Calculated results with some random noise added

[approximate r2SCAN] polar orthorhombic HfO2, Be_i in charge state +2: hopping barrier for long-range diffusion (along [0 0 1]) = 0.78 eV
[approximate HSE06] wurtzite GaN (P63mc), 1NN complex of Be substituting for Ga with a vacant Ga site (remark: Be_Ga–v_Ga(-4) may not be converged; Be_Ga–v_Ga can rearrange into a lower defect): reaction energy gain for Be_Ga(-1) + v_Ga(-3) → Be_Ga–v_Ga(-4) = -1.12 eV
[approximate r2SCAN] Al2O3, interstitially diffusing Ta in the +5 charge state, θ-phase (remark: r2SCAN's barrier changed by +0.77 eV from the smaller supercell to the larger, so it may not be converged in the cell's size; In r2SCAN a form with the displaced host atom further from the guest, or the host further rearranged, lies up to 0.3 eV below the lowest compact form; The r2SCAN search in 240 sites also met a path whose top is at only about 2.1 eV): migration barrier (along [0 1 0]) = 2.14 eV
[approximate HSE06] 4H-SiC, B_C-F_i complex: thermodynamic charge transition level (+1/0) from the valence band = 0.58 eV